Sn2TiRh4Ge3 (P-4m2)
functional: ML-r2SCAN
optical reflectivity R at 633 nm: 51.6 %

C1 Se1 Ta2 (P3)
functional: ML-r2SCAN
optical reflectivity R at 633 nm: 50.9 %

Cd11 Cu1 La1 (C2/m)
functional: ML-r2SCAN
optical reflectivity R at 633 nm: 68.3 %

Ba1 Ni2 Sn2 (P4/nmm)
functional: ML-r2SCAN
optical reflectivity R at 633 nm: 55.7 %

Au1 Pt1 Sn2 Sr1 (I-4m2)
functional: ML-r2SCAN
optical reflectivity R at 633 nm: 48.1 %

Rh1 Sn1 W1 (Amm2)
functional: ML-r2SCAN
optical reflectivity R at 633 nm: 54.8 %

Au3 Ba1 Ca2 Mg1 Sn1 (P4/mmm)
functional: ML-r2SCAN
optical reflectivity R at 633 nm: 58.3 %

La3Cu4Ge4 (Immm)
functional: ML-r2SCAN
optical reflectivity R at 633 nm: 46.5 %

B4 Ho1 Ir1 (P-4m2)
functional: ML-r2SCAN
optical reflectivity R at 633 nm: 42.0 %

Mo5 Nb4 (P-3m1)
functional: ML-r2SCAN
optical reflectivity R at 633 nm: 60.6 %

Co3NiTe24Pd7 (Cmmm)
functional: ML-r2SCAN+rVV10
optical reflectivity R at 633 nm: 61.9 %

In1 Se1 Tb1 (Pnma)
functional: ML-r2SCAN
optical reflectivity R at 633 nm: 50.7 %

Al1 Hf3 (I4/mmm)
functional: ML-r2SCAN
optical reflectivity R at 633 nm: 55.9 %

Ag5 Au1 La6 (Immm)
functional: ML-r2SCAN
optical reflectivity R at 633 nm: 52.7 %

Y3Mg2RhPt2In (Amm2)
functional: ML-r2SCAN
optical reflectivity R at 633 nm: 53.6 %

ScPdPtZn (I-4m2)
functional: ML-r2SCAN
optical reflectivity R at 633 nm: 57.9 %

Al2Sn3PdPt5Au (P3m1)
functional: ML-r2SCAN
optical reflectivity R at 633 nm: 56.9 %

Ir1 La2 Li1 Ni1 (P2_1/m)
functional: ML-r2SCAN
optical reflectivity R at 633 nm: 52.8 %

Ca3Pd3Sb (Cmcm)
functional: ML-r2SCAN
optical reflectivity R at 633 nm: 52.4 %

Ag1 Cd1 Ti2 (P4mm)
functional: ML-r2SCAN
optical reflectivity R at 633 nm: 61.8 %

Al6 Cu1 Sb1 (C2/m)
functional: ML-r2SCAN
optical reflectivity R at 633 nm: 79.0 %

Au1 Co3 Mn2 Sb2 (I4mm)
functional: ML-r2SCAN
optical reflectivity R at 633 nm: 49.2 %

HfGaRu (Imma)
functional: ML-r2SCAN
optical reflectivity R at 633 nm: 53.3 %

La2Au2Ca3 (C2/m)
functional: ML-r2SCAN
optical reflectivity R at 633 nm: 64.5 %